Estimated by a model fitted to DFT

Formula; Symmetry; System; Functional; Result
ferroelectric orthorhombic HfO2; -; 1NN complex of W occupying one Hf site with substitutional Ti on the Hf site; ML-HSE06; charge-conserving binding energy for Ti_Hf(0) + W_Hf(+1) → Ti_Hf–W_Hf(+1) 0.19 eV
β-Ga2O3; -; Mo on Ga's site next to interstitial Mn; ML-estimated HSE06; binding energy for E_F pinned at mid-gap -0.66 eV
alpha-quartz GeO2; P3121; complex of sulfur at an oxygen site and the oxygen vacancy; estimated HSE06; Fermi-level-dependent binding energy at the conduction band's bottom 0.4 eV
C; Fd-3m; Hf on C's site next to O on C's site; ML-estimated HSE06; binding energy (Fermi level at mid-gap) 3.79 eV
4H-SiC; P63mc; nearest-neighbour configuration of Ti substituting for Si and the C interstitial; ML-estimated HSE06; binding energy (positive if they attract) (Ti_Si(0) + C_i(-1) → Ti_Si–C_i(-1)) 1.48 eV
rock-salt MgO; -; Ca substituting for Mg as a nearest neighbour of an interstitial N atom; ML-estimated HSE06; binding energy, neutral complex from neutral partners 0.16 eV
silicon; -; substitutional N on the Si site and the Fe_i defect on neighbouring sites; estimated HSE06; binding energy (attraction positive) for N_Si(-1) + Fe_i(0) → N_Si–Fe_i(-1) 1.14 eV
α-Al2O3; R-3c; iron at an aluminum site next to a silicon atom occupying an aluminum site; ML-predicted HSE06; complex binding energy, Fe_Al(-1) + Si_Al(-1) → Fe_Al–Si_Al(-2) 0.58 eV
wurtzite ZnO; -; Sb-on-Zn substitution with the Mg_Zn substitutional defect as its nearest neighbour; ML-predicted HSE06; binding energy of the +1 complex 0.05 eV
monoclinic ZrO2; -; nearest-neighbour pair of Al on the Zr sublattice and W occupying one Zr site; ML-HSE06; binding energy (positive if they attract) (Fermi level at the conduction band's bottom) -0.07 eV
zinc-blende GaSb; -; Sn substituting for Ga and the Ga monovacancy side by side; surrogate HSE06; binding energy (positive if they attract) (Fermi level at mid-gap) 0.71 eV
fluorite CeO2; -; complex of a Se_O substitution and an extra, interstitial iron atom; ML-estimated HSE06; pair binding energy at total charge +8 -1.61 eV
germanium; -; H_i defect paired with the Zn_Ge substitutional defect at nearest-neighbour distance; ML-estimated HSE06; binding energy (positive if they attract) (Zn_Ge(-2) + H_i(+1) → Zn_Ge–H_i(-1)) 1.1 eV
cubic BN; -; nearest-neighbor pair of Si substituting for B and Re on the B site; ML-HSE06; stabilization energy of the pair in Re_B(-1) + Si_B(-1) → Re_B–Si_B(-2) 1.8 eV
A-type La2O3; -; substitutional F on the O site as a nearest neighbour of W substituting for La; ML-estimated HSE06; pair binding energy at total charge +2 0.07 eV
zinc-blende GaAs; F-43m; Sc in place of one Ga atom beside Ge in place of one Ga atom; surrogate HSE06; binding energy with the Fermi level at the valence band's top 0.01 eV